Surrogate-model predictions

At the ML-predicted r2SCAN+rVV10 level, I4_1/amd ZrSiO4 (100) with an I-42d CuInSe2 (101) overlayer shows an interface separation energy of 0.39 J/m^2. At the ML-predicted r2SCAN+rVV10 level, F-43m ZnS (110) with a P-6m2 MoP (10-10) overlayer (remark: this method failed a lab check: work of separation) shows an interface separation energy of 0.71 J/m^2. At the ML-predicted r2SCAN+rVV10 level, Fm-3m TiN (100) with a Fm-3m PaN (100) overlayer shows an interface separation energy of 1.97 J/m^2. According to ML-predicted r2SCAN+rVV10, P-43n Ag3PO4(110) on Fd-3m ZnGa2O4(110) has an interface separation energy of 1.15 J/m^2. According to ML-predicted r2SCAN+rVV10, C2/m As2Te3 (001) with a P6_3/mmc Tl (0001) overlayer (remark: this method failed a lab check: work of separation) has an interface separation energy of 0.54 J/m^2. According to ML-predicted r2SCAN+rVV10, P-3m1 La2O2S (0001) with a P6_3/mmc MnAs (10-11) overlayer (remark: this method failed a lab check: work of separation) has an interface separation energy of 1.04 J/m^2. According to ML-predicted r2SCAN+rVV10, Cmce KO (111) with a Pm-3m LiTl (111) overlayer (remark: this method failed a lab check: work of separation) has an interface separation energy of 1.07 J/m^2. At the ML-predicted r2SCAN+rVV10 level, Pm-3m PdCu3 (100) with a Pm-3m SrMg (100) overlayer shows an interface separation energy of 2.53 J/m^2. At the ML-predicted r2SCAN+rVV10 level, Pnnm FeP2 (101) with an I4/mmm Ba2ZnN2 (001) overlayer shows an interface separation energy of 1.35 J/m^2. At the ML-predicted r2SCAN+rVV10 level, Pm-3m RuAl(110) on I4/mmm Ba2ZrO4(001) (remark: this method failed a lab check: work of separation) shows an interface separation energy of 1.08 J/m^2. According to ML-predicted r2SCAN+rVV10, Pmc2_1 AlGaN2 (100) [wurtzite (11-20)] with a Pnma Ba3GeO (010) overlayer has an interface separation energy of 1.26 J/m^2. At the ML-predicted r2SCAN+rVV10 level, Fd-3m LaRu2 (100) with an I4_1md NbAs (001) overlayer shows an interface separation energy of 3.88 J/m^2.